Rough figures, taken from calculations and perturbed at random

Task: estimate the approximate HSE06 result for a complex of a Ga atom occupying an Al site and Li on the Al site in wurtzite AlN.
Answer: binding energy (positive if they attract) (between neutral defects) -0.21 eV

Task: estimate the approximate HSE06 result for magnesium at a gallium site next to a fluorine atom at an interstitial site in wurtzite GaN (remark: Mg_Ga–F_i can rearrange into a lower defect; F_i can rearrange into a lower defect).
Answer: binding energy (positive if they attract) (Mg_Ga(-1) + F_i(+1) → Mg_Ga–F_i(0)) 1.43 eV

Task: estimate the approximate HSE06 result for the B_Si-Sc_Si complex in 4H-SiC.
Answer: binding energy when E_F lies at the valence band's top 0.84 eV

Task: estimate the approximate HSE06 result for a complex of S on the Si site and the Si vacancy in silicon.
Answer: binding energy (positive if they attract) (S_Si(+1) + v_Si(-1) → S_Si–v_Si(0)) 2.53 eV

Task: estimate the approximate HSE06 result for C on the O sublattice as a nearest neighbour of F occupying one O site in α-quartz SiO2 (remark: the host may rearrange around C_O–F_O(+3); C_O–F_O(+3) may not be converged).
Answer: binding energy of the complex formed via C_O(+2) + F_O(+1) → C_O–F_O(+3) -1.36 eV

Q: What does approximate HSE06 give for the Si_Hf-V_Hf pair in HfZrO4 in Pc (an ordered alloy) (remark: the host may rearrange around Si_Hf–v_Hf(-1); the host may rearrange around v_Hf(-1); v_Hf can rearrange into a lower defect)?
A: The stabilization energy of the pair in Si_Hf(0) + v_Hf(-1) → Si_Hf–v_Hf(-1) is 0.45 eV.

Q: What does approximate HSE06 give for the nearest-neighbour configuration of the O vacancy and one Sc atom in place of a host Hf atom in polar orthorhombic HfO2?
A: The binding energy with pair and constituents neutral is 3.75 eV.

Task: estimate the approximate HSE06 result for Y replacing an Al atom beside substitutional N on the O sublattice in α-Al2O3 (remark: the host may rearrange around N_O–Y_Al(+3)).
Answer: binding energy (positive if they attract) (N_O(+3) + Y_Al(0) → N_O–Y_Al(+3)) 0.33 eV

Task: estimate the approximate HSE06 result for a complex of Si substituting for As and a Zn atom occupying a Ga site in zinc-blende GaAs in F-43m.
Answer: reaction energy gain for Si_As(-1) + Zn_Ga(-1) + 2 h⁺ → Si_As–Zn_Ga(0) 0.03 eV

Q: What does approximate HSE06 give for Be on Ga's site next to interstitial Li in β-Ga2O3?
A: The binding energy for Be_Ga(-1) + Li_i(+1) → Be_Ga–Li_i(0) is 1.35 eV.

Q: What does approximate HSE06 give for a complex of La in place of one Zr atom and a Mg_Zr substitution in monoclinic ZrO2 (remark: the host may rearrange around La_Zr–Mg_Zr(+1); a lower state of La_Zr–Mg_Zr(+1) may be missing; the host may rearrange around Mg_Zr(+1))?
A: The stabilization energy of the pair in La_Zr(0) + Mg_Zr(+1) → La_Zr–Mg_Zr(+1) is 0.57 eV.

Task: estimate the approximate HSE06 result for the Mg_Ti-Nb_Ti complex in anatase TiO2 (remark: the host may rearrange around Mg_Ti–Nb_Ti(+1)).
Answer: fixed-charge binding energy for Mg_Ti(0) + Nb_Ti(+1) → Mg_Ti–Nb_Ti(+1) 0.07 eV

Q: What does approximate HSE06 give for As on C's site next to B on C's site in diamond?
A: The binding energy evaluated at the valence band's top is 1.02 eV.